Machine-learning estimates, not calculations

cubic NiMnSb(111) deposited on cubic NaBr(110) / surrogate r²SCAN+rVV10 (remark: this method failed a lab check: work of separation) / work of separation: 0.6 J/m²